# Output of a DFT surrogate

Nd2Hf3O9 [C2/m]
functional: ML-r2SCAN shifted to the HSE06 gap
direct absorption at 589 nm: 0.0 per μm

monoclinic C$_{10}$H$_{17}$BN$_{4}$O$_{5}$ [P2$_{1}$]
functional: ML-r2SCAN+rVV10 shifted to the HSE06 gap
direct absorption at 589 nm: 0.0 per μm

triclinic C$_{16}$H$_{6}$AuCuF$_{10}$N$_{2}$ [P1]
functional: ML-r2SCAN+rVV10 shifted to the HSE06 gap
direct absorption at 589 nm: 0.0 per μm

monoclinic CsSe$_{2}$V [C2/c]
functional: ML-r2SCAN+rVV10 shifted to the HSE06 gap
direct absorption at 589 nm: 3.8 per μm